Formula; Space group; Method; Absorption of a small sphere in water (400 to 700 nm) [μm²/μm³]
NbPt3Si; P4/nmm; ML-r2SCAN; 12
CuAu2Ge2; P4/nmm; ML-r2SCAN; 14
Y2CoCuSn4; Amm2; ML-r2SCAN; 13
Zr2PtSi3; R-3m; ML-r2SCAN; 13
Sc4Ga3Ni3GeRh; Imma; ML-r2SCAN; 15
IrPt2Bi6; P-31m; ML-r2SCAN; 11
AuSn3Se4; R3; ML-r2SCAN+rVV10; 10
Fe4CoIn3; P4/mmm; ML-r2SCAN; 17
CuZrSe2; P-3m1; ML-r2SCAN; 15
Ba3Ni7C2; R-3m; ML-r2SCAN; 17
CuSrAu2Mg2; P-3m1; ML-r2SCAN+rVV10; 25
SrAu6Si6; Cmmm; ML-r2SCAN; 13
Y9Sc3InRu5; Cm; ML-r2SCAN; 14
Ti4Bi2W5C7; I4mm; ML-r2SCAN; 13
Sr2PdCu4Sb3; P-4m2; ML-r2SCAN; 18
Hf4NbB6; Cmmm; ML-r2SCAN; 14
Ti6IrAl; Amm2; ML-r2SCAN; 14
YHf8; I4/mmm; ML-r2SCAN; 19
Sc5Ni8B6C7; I4/mmm; ML-r2SCAN; 18
SrY2ScBi4; P2/m; ML-r2SCAN+rVV10; 15
LaIn2Ga; P4/mmm; ML-r2SCAN; 16
Sc2AuB3; P-3m1; ML-r2SCAN; 18
Sr3Ta3NbN8; R-3m; ML-r2SCAN; 6.9
Zn3Ga2Fe3Pt8; Cmmm; ML-r2SCAN; 14